Estimates, from a fitted model

Columns: ML-estimated average volume per atom [Å³]; ML-estimated Debye θ [K]; ML-estimated ΔH_f [eV per atom]; ML-estimated thermal conductivity k [W/(m K)]
Ba3Ca2Fe3F19 14.2 332 -3.49 1.87
Sn5WSe6S3 25 183 -0.45 1.04
rubidium hafnium silver selenide (RbHf2AgSe5) 26 176 -1.30 0.82
rubidium silver sulfide (RbAgS4) (P2_12_12_1) 26 180 -0.47 0.68
BaPt(PO4)2 13.5 343 -2.28 3.36
strontium manganese ruthenium oxide (SrMn0.99Ru0.01O3) 11.6 502 -2.56 3.87
Rb2ZnGe3Se8 29 173 -0.72 0.71
yttrium copper aluminum oxide (Y2CuAl8O16) 10.0 713 -3.37 4.79
Li3O7Si2Tm 11.1 571 -3.11 2.64
CaP2O4 14.0 402 -2.56 3.79
MgBi intermetallic 29 159 -0.27 16.2
lithium molybdenum selenide (Li2Mo3Se4) 19.4 229 -0.82 2.61
Li5SbO3I2 18.8 234 -1.74 1.33
BSF 17.9 222 -1.57 5.6
Na4Ge1.9Si0.1Te5 31 164 -0.68 0.62
Tl2Mo3S4 22 189 -0.61 3.19